Compound & Space group & System & Functional & Remark & Result \\
\hline
GdTm$_2$IrO$_6$ & P-3 & substitutional Zn on the Ir site (ZnIr) & an ML model of the study of a defect (r²SCAN, against HSE06's band edges, with one trapped carrier's self-interaction removed) & further charges may be stable & defect's formation energy in mid-gap, under the growth that favours it -1.29 eV \\
(0001)-oriented Cs$_2$Zn$_{13}$As$_2$ surface & P321 & - & ML-r²SCAN+rVV10 & - & work function 1.75 eV \\
Sc2Pt on AlGaN2(0001) & - & - & ML-r²SCAN with HSE06 band edges & this method failed a lab check & electron barrier 1.07 eV \\
Cu2MgSiSeTe3 & Cm & - & ML-HSEsol & - & estimated band gap 1.61 eV \\
(10-10)-oriented NiCeF$_6$ surface & P-31c & from the bulk band edges & ML-DFT-r2SCAN & - & ionization potential 8.57 eV \\
crystalline Nb$_3$Ir/a-HfSiO$_4$ interface, interfacial oxygen 4.5 nm⁻² & - & - & ML-DFT-r2SCAN & a learned potential made the glass; this method failed a lab check & effective work function 4.42 eV \\
NaGaSn$_2$Cl$_6$ & R3 & Ga self-interstitial (Ga$_\text{i}$) & ML-DFT-HSE06 & further charges may be stable & transition level above valence band (+1/0) 2.29 eV \\
CuAl$_2$ contact on InGaP$_2$(110) & - & - & ML-DFT-r2SCAN & - & interface energy 0.69 J/m² \\